Estimates for ideal, clean interfaces

- TiO(201) [C2/m]/Mg2NF(001) [I4_1/amd]: ML-r2SCAN+rVV10 (remark: this method failed a lab check: work of separation) interfacial work of separation 1.55 J m⁻²
- Ta2GaC(0001) [P6_3/mmc]/Hf2Ge(211) [I4/mcm]: ML-r2SCAN+rVV10 interfacial work of separation 4.49 J m⁻²